Properties predicted by machine learning for materials that may not exist (not first-principles results)

When amorphous Si78Zr16Al6 oxynitride with 22% N is calculated with ML-r2SCAN with HSE06's shift (remark: a learned potential made the glass; this method failed a lab check), the estimated Tauc gap is 4.42 eV. We ran ML-r2SCAN with HSE06's shift on amorphous Y17.2Si12.9Al12.9O28.4N28.4 (remark: a learned potential made the glass; this method failed a lab check) and found that its estimated Tauc gap is 4.14 eV. We ran ML-r2SCAN with HSE06's shift on amorphous arsenic-selenium-sulfur (4 at.% As, 68 at.% Se and 28 at.% S) (remark: a learned potential made the glass; this method failed a lab check) and found that its estimated Tauc gap is 1.66 eV. When amorphous W-doped Ta2O5 (8 cation % W) is calculated with ML-r2SCAN with HSE06's shift (remark: a learned potential made the glass; this method failed a lab check), the estimated Tauc gap is 4.43 eV. We ran ML-r2SCAN with HSE06's shift on amorphous (Al0.55Lu0.45)2O3 (remark: a learned potential made the glass; this method failed a lab check) and found that its estimated Tauc gap is 5.48 eV. When amorphous germanium-tellurium-selenium (12 at.% Ge, 58 at.% Te and 30 at.% Se) is calculated with ML-r2SCAN with HSE06's shift (remark: a learned potential made the glass; this method failed a lab check), the estimated Tauc gap is 0.77 eV. When amorphous Hf52Sr34Al14 oxide is calculated with ML-r2SCAN with HSE06's shift (remark: a learned potential made the glass; this method failed a lab check), the estimated Tauc gap is 5.51 eV. When amorphous Ti-La-Hf-O (cation ratio Ti:La:Hf = 45:30:25) is calculated with ML-r2SCAN with HSE06's shift (remark: a learned potential made the glass; this method failed a lab check), the estimated Tauc gap is 4.42 eV. We ran ML-r2SCAN with HSE06's shift on amorphous Zr27Ga27Nb23Ta23 oxide (remark: a learned potential made the glass; this method failed a lab check) and found that its estimated Tauc gap is 4.49 eV. When amorphous As48Sb21Se31 is calculated with ML-r2SCAN with HSE06's shift (remark: a learned potential made the glass; this method failed a lab check), the estimated Tauc gap is 0.86 eV. We ran ML-r2SCAN with HSE06's shift on amorphous Ta28.1Ca6.2O44N21.7 (remark: a learned potential made the glass; this method failed a lab check) and found that its estimated Tauc gap is 3.49 eV. When amorphous Zn-Si-W-O (cation ratio Zn:Si:W = 46:39:15) is calculated with ML-r2SCAN with HSE06's shift (remark: a learned potential made the glass; this method failed a lab check), the estimated Tauc gap is 4.49 eV. When amorphous Si46Al29Cu25 oxide is calculated with ML-r2SCAN with HSE06's shift (remark: a learned potential made the glass; this method failed a lab check), the estimated Tauc gap is 4.48 eV. When amorphous Al17.6Hf12.9B6.2La2.3O53.1N7.9 is calculated with ML-r2SCAN with HSE06's shift (remark: a learned potential made the glass; this method failed a lab check), the estimated Tauc gap is 4.86 eV. We ran ML-r2SCAN with HSE06's shift on amorphous Ge22Ga78 (remark: a learned potential made the glass; this method failed a lab check) and found that its estimated Tauc gap is 0.84 eV. When amorphous silver-gallium-germanium-selenium (21 at.% Ag, 8 at.% Ga, 4 at.% Ge and 67 at.% Se) is calculated with ML-r2SCAN with HSE06's shift (remark: a learned potential made the glass; this method failed a lab check), the estimated Tauc gap is 0.84 eV. When amorphous La49Ta24Mg19Hf8 oxide is calculated with ML-r2SCAN with HSE06's shift (remark: a learned potential made the glass; this method failed a lab check), the estimated Tauc gap is 5.18 eV. When amorphous Zr49Al39Y12 oxide is calculated with ML-r2SCAN with HSE06's shift (remark: a learned potential made the glass; this method failed a lab check), the estimated Tauc gap is 5.36 eV. When amorphous Mo oxynitride with 16% N is calculated with ML-r2SCAN with HSE06's shift (remark: a learned potential made the glass; this method failed a lab check), the estimated Tauc gap is 3.42 eV. We ran ML-r2SCAN with HSE06's shift on amorphous Ti47Zr35Hf11Y7 oxide (remark: a learned potential made the glass; this method failed a lab check) and found that its estimated Tauc gap is 4.26 eV. When amorphous Sb71Na21W8 oxide is calculated with ML-r2SCAN with HSE06's shift (remark: a learned potential made the glass; this method failed a lab check), the estimated Tauc gap is 3.39 eV. We ran ML-r2SCAN with HSE06's shift on amorphous Si77Y23 oxide (remark: a learned potential made the glass; this method failed a lab check) and found that its estimated Tauc gap is 6.62 eV. We ran ML-r2SCAN with HSE06's shift on amorphous indium-silicon-selenium-sulfur (21 at.% In, 9 at.% Si, 29 at.% Se and 41 at.% S) (remark: a learned potential made the glass; this method failed a lab check) and found that its estimated Tauc gap is 1.88 eV. When amorphous germanium-silicon-selenium (36 at.% Ge, 41 at.% Si and 23 at.% Se) is calculated with ML-r2SCAN with HSE06's shift (remark: a learned potential made the glass; this method failed a lab check), the estimated Tauc gap is 0.96 eV. When amorphous Ta-doped TeO2 (19 cation % Ta) is calculated with ML-r2SCAN with HSE06's shift (remark: a learned potential made the glass; this method failed a lab check), the estimated Tauc gap is 3.63 eV. We ran ML-r2SCAN with HSE06's shift on amorphous silicon-tellurium-selenium (4 at.% Si, 43 at.% Te and 53 at.% Se) (remark: a learned potential made the glass; this method failed a lab check) and found that its estimated Tauc gap is 0.78 eV. When amorphous Al7Te84S9 is calculated with ML-r2SCAN with HSE06's shift (remark: a learned potential made the glass; this method failed a lab check), the estimated Tauc gap is 0.55 eV. We ran ML-r2SCAN with HSE06's shift on amorphous tin-germanium-antimony-selenium (13 at.% Sn, 14 at.% Ge, 21 at.% Sb and 52 at.% Se) (remark: a learned potential made the glass; this method failed a lab check) and found that its estimated Tauc gap is 0.88 eV. We ran ML-r2SCAN with HSE06's shift on amorphous Y-Si-O (cation ratio Y:Si = 72:28) (remark: a learned potential made the glass; this method failed a lab check) and found that its estimated Tauc gap is 5.78 eV. We ran ML-r2SCAN with HSE06's shift on amorphous Fe64Nb36 oxide (remark: a learned potential made the glass; this method failed a lab check) and found that its estimated Tauc gap is 3.97 eV. We ran ML-r2SCAN with HSE06's shift on amorphous Al66Mg28P6 oxide (remark: a learned potential made the glass; this method failed a lab check) and found that its estimated Tauc gap is 5.33 eV. When amorphous Ti-Zr-Bi-O (cation ratio Ti:Zr:Bi = 49:38:13) is calculated with ML-r2SCAN with HSE06's shift (remark: a learned potential made the glass; this method failed a lab check), the estimated Tauc gap is 3.98 eV.